According to ML-r2SCAN on a learned potential's paths, Si vacancy diffusion in Li12Zr3Si5 in Cmcm, #63 (path: the easiest) has a diffusion energy barrier of 1.68 eV.
At the ML-r2SCAN+rVV10 on a learned potential's paths level, Mg_i diffusion in ordered Mg0.5Zn0.5S in P-4m2, #115 (ion charge: 2, path: the easiest) shows a diffusion energy barrier of 0.81 eV.
At the ML-r2SCAN on a learned potential's paths level, Mg migration by the vacancy mechanism in CaMgGe3 in Pm-3n (path: the easiest) shows a diffusion energy barrier of 0.44 eV.
According to ML-r2SCAN on a learned potential's paths, F_i diffusion in ZnF2 in P42/mnm, #136 (ion charge: -1, path: the easiest) has a diffusion energy barrier of 0.03 eV.
At the ML-r2SCAN on a learned potential's paths level, H_i diffusion in GdHSe in P-6m2, #187 (ion charge: 3, path: the easiest) shows a diffusion energy barrier of 0.48 eV.
At the ML-r2SCAN+U on a learned potential's paths level, O vacancy diffusion in AgMnIO6 in P312, #149 (ion charge: -2, path: the easiest) shows a diffusion energy barrier of 0.98 eV.
At the ML-r2SCAN+rVV10 on a learned potential's paths level, Mg vacancy diffusion in ordered MgTe0.75Se0.25 in P-43m, #215 (ion charge: 2, path: the easiest) shows a diffusion energy barrier of 0.69 eV.
According to ML-r2SCAN on a learned potential's paths, Cs migration by the vacancy mechanism in CsBaAs3O9 in P-6c2 (charge: 1, path: the easiest) has a diffusion energy barrier of 0.83 eV.